Estimates, from a fitted model

ML-estimated static dielectric constant
TmBi2O4F (P4/mmm) is 28.3
Cu2SiO4 is 7.6
lead tin selenide (Pb$_{0.4}$Sn$_{0.6}$Se) is 229
Sr5Ta1.6Nb2.4O15 is 36.7
strontium hafnium titanium oxide (SrHf$_{0.78}$Ti$_{0.22}$O$_3$) is 41.2
Ca4GdAl3O10 is 12.3
Ni1.96Mg0.04GeO4 is 8.4
Ga$_4$MgBa$_4$Ge$_2$O$_{15}$ is 9.6
N$_5$GaGe$_2$ is 9.0
hafnium bromide (HfBr$_4$) is 6.0
cesium phosphide (CsP$_3$) is 7.6
strontium niobium tantalum oxide (Sr$_5$Nb$_3$TaO$_{15}$) is 39.7
AlPS$_{0.4}$O$_{3.6}$ is 4.55
TaGeBiO$_6$ (No. 62) is 61
LaSr$_2$AsO$_6$ is 16.7
terbium indium sulfide (TbInS$_3$) is 19.0
MnIrO3 is 14.8
silver gallium aluminum oxide (AgGa$_{0.5}$Al$_{0.5}$O$_2$) is 10.4
lithium iron carbide (LiFeC) is 15.1
SrH$_2$Br$_2$O$_7$ (No. 15) is 7.1
bismuth yttrium vanadium oxide (Bi$_{0.4}$Y$_{0.6}$VO$_4$) is 22.2
K$_2$BaSe$_2$O$_8$ is 9.5
CuTa2Bi2O9 (I4/mmm) is 67
AgTa0.28Nb0.72O3 (Pbcm) is 281
InNb$_2$Ca$_6$B$_3$O$_{17}$ is 15.6
barium indium platinum oxide (BaIn$_2$PtO$_5$) is 18.0
gadolinium aluminum iron oxide (GdAl$_3$Fe$_4$O$_{12}$) is 19.6
hafnium lithium nitride (HfLi$_2$N$_2$) is 29.2
CaSr$_2$Si$_2$O$_7$ (No. 113) is 9.5
CaIr(BO3)2 is 8.3
Sc2MoO6 is 27.1
holmium vanadium oxide (HoV$_5$O$_{14}$) is 13.5